A machine-learned model estimated all of the following values to approximate the stated functional; they are not calculations or measurements. Some random noise has been added.

We consider substitutional F on the Ge site as a nearest neighbour of substitutional Cu on the Ge site in SiGe (F-43m), for which the ML-predicted HSE06 defect-pair binding energy (all species neutral, positive for attraction) is 1.5 eV.
For the binding energy (neutral pair relative to its separate neutral parts, positive if bound) for Nb at a site normally held by Si directly beside vanadium at a site normally held by Ge in SiGe, the ML-predicted HSE06 value is 1.63 eV.
With the ML-predicted HSE06 functional, the capture energy (drop in energy on adding one neutral interstitial to the neutral cluster) for an interstitial H atom trapped by a monovacancy with four P substituted in its first shell in germanium works out to 1.8 eV.
This section concerns a single S interstitial trapped by a single BeV defect in germanium (remark: all defects neutral), whose binding energy of the added interstitial in ML-predicted HSE06 is 4.5 eV.
Entry for the nearest-neighbour pair of one Nb atom in place of a host Ge atom and the Ta-on-Ge substitution in SiGe (F-43m): ML-predicted HSE06 neutral-pair binding energy = 0.82 eV.
The ML-predicted HSE06 result for the attachment energy (one extra neutral interstitial joining a neutral cluster, positive if bound) of an interstitial C atom held at the Zn2V complex in germanium is about 4.3 eV.
ML-predicted HSE06 predicts the neutral-pair binding energy for a defect pair in SiGe with Cu on the Ge sublattice next to Pt at an interstitial site to be 1.8 eV.
The incremental binding energy (separate cluster and interstitial minus the combined complex, all neutral) for the complex formed when an extra B atom between lattice sites joins a monovacancy with three C substituted in its first shell in silicon, according to ML-predicted HSE06, is 4.0 eV.
This section concerns a pair of adjacent defects in SiGe (F-43m) comprising a single F interstitial and Mn at an interstitial site (remark: all defects neutral), whose defect-defect binding energy in ML-predicted HSE06 is 0.08 eV.
